Every entry in this file is a machine-learned estimate of what the listed functional would return, not a calculated or measured result. Some random noise has been added.

For the Sb(0001)/Fe2P-type Pd2Si(11-21) boundary decorated with boron at 11.3 atoms per nm² (remark: not checked against measurements), the relaxed separation work (lower of the values for leaving the impurity on the film or on the substrate) at the surrogate DFT (r2SCAN) level of theory is 0.08 J m⁻².
For the AgMg(110)-on-rutile-type IrO2(100) interface carrying 1.4e15 atoms/cm² of hydrogen (remark: this method has passed no lab check, and failed one on pairs that react), we find the surrogate r2SCAN+rVV10 relaxed work of separation (impurity left on the energetically preferred surface) to be 2.2 J m⁻².
Applied to molybdenum disilicide-type WSi2(001) coated with Ag(001), with 10.8 boron atoms per square nanometre at the boundary (remark: not checked against measurements), surrogate DFT (r2SCAN) gives the relaxed work of separation as 1.0 J m⁻².
The entry for tugarinovite-type MoO2(-101) coated with Bi(0001), with fluorine at a coverage of 2.25 ML at the boundary (remark: not checked against measurements) records the surrogate DFT (r2SCAN) relaxed interfacial work of separation as 0.3 J m⁻².
The relaxed separation work for an interface holding carbon at a dose of 1.1e15 cm^-2 between Ru(0001) and δ-MoN-type MoN(10-10) (remark: this method has passed no lab check, and failed one on pairs that react), according to surrogate r2SCAN+rVV10, is 3.1 J m⁻².
In the surrogate r2SCAN+rVV10 description of Rh(111) on rhombohedral perovskite-type LaAlO3(10-10) with a sheet density of 6.4e14 boron atoms per cm² between them (remark: this method failed a lab check: a work of adhesion's change between two substrates), the interfacial work of separation is 1.9 J m⁻².
The surrogate DFT (r2SCAN) prediction for the relaxed separation work (lower of the values for leaving the impurity on the film or on the substrate) of the interface between Au(111) and TiSi2(111) (C49 type) containing 8.7e14 boron atoms per square centimetre (remark: not checked against measurements) is 1.08 J m⁻².
Note that the surrogate DFT (r2SCAN) work of separation after relaxation for Cu(001) on ζ-Fe2N-type V2C(111) with 4.5 atoms/nm² of fluorine where the two meet (remark: not checked against measurements) is about 0.9 J m⁻².
The surrogate r2SCAN+rVV10 result for the relaxed adhesion energy (work per area to split the interface, minimized over which surface keeps the impurity) of the Y(0001)/ZrO2(001) (tetragonal zirconia type) stack with fluorine at 14.1 atoms per nm² between the layers (remark: this method failed a lab check: a work of adhesion's change between two substrates) is about 1.5 J m⁻².
For the Pb(111)/rock salt-type MgO(110) stack with a sheet density of 6.7e14 carbon atoms per cm² between the layers (remark: not checked against measurements), surrogate DFT (r2SCAN) gives the relaxed work of separation (cost per unit area of detaching the film, with the impurity on the more favourable face) as 0.19 J m⁻².
When an interface holding boron at a coverage of 0.88 ML between Pt(111) and andalusite-type Al2SiO5(001) (remark: this method failed a lab check: a work of adhesion's change between two substrates) is treated with surrogate r2SCAN+rVV10, the relaxed adhesion energy (work per area to split the interface, minimized over which surface keeps the impurity) is 1.6 J m⁻².
Within the surrogate r2SCAN+rVV10 approximation, the impurity-modified work of separation for the Pt(111)-on-GeO2(101) (rutile type) interface carrying an amount of oxygen equivalent to 0.15 ML (remark: this method failed a lab check: a work of adhesion's change between two substrates) takes the value 1.5 J m⁻².
As for Pb(111) bonded to rock salt-type NaCl(110) with 6.4 atoms of nitrogen per square nanometre in between (remark: not checked against measurements), the work of separation (relaxed separated slabs minus the joined interface, per unit area, with the impurity on its preferred side) with surrogate DFT (r2SCAN) comes out at about 0.1 J m⁻².
Surrogate DFT (r2SCAN) separation energy per unit area (after relaxation, impurity kept on the side that minimizes the energy) for RuAl(110) in contact with Hf-terminated orthorhombic perovskite-type SrHfO3(101) across an interface containing 4.5 atoms of hydrogen per square nanometre (remark: not checked against measurements): 1.2 J m⁻².
The predicted relaxed separation work (lower of the values for leaving the impurity on the film or on the substrate) for the Cu(111)/BaO-terminated cubic perovskite-type BaZrO3(001) interface after the addition of 1.9e14 aluminum atoms per square centimetre (remark: this method failed a lab check: a work of adhesion's change between two substrates), using surrogate r2SCAN+rVV10, is 1.2 J m⁻².
Next is Cd(0001) bonded to matlockite-type LaOBr(001) with 1.7 atoms/nm² of aluminum in between (remark: this method failed a lab check: a work of adhesion's change between two substrates), where surrogate r2SCAN+rVV10 puts the separation energy per unit area (after relaxation, impurity kept on the side that minimizes the energy) at 0.24 J m⁻².
For Ce(111) on rock salt-type ZrC(001) with 13.6 atoms of nitrogen per square nanometre where the two meet (remark: not checked against measurements), the relaxed separation work at the surrogate DFT (r2SCAN) level of theory is 1.1 J m⁻².
Surrogate r2SCAN+rVV10 puts the film-substrate work of separation (including relaxation, with the impurity remaining on the surface where it is more stable) for the In(101)/fluorite-type NiSi2(110) interface after the addition of oxygen impurities at 8.8e14 cm⁻² (remark: this method has passed no lab check, and failed one on pairs that react) at about 1.03 J m⁻².
